Estimates for ideal, clean interfaces

ML-r²SCAN+rVV10 predicts that I4/mmm NbGa3(001) on P6422 TaSi2(10-10) has a work of separation of 3.1 J/m².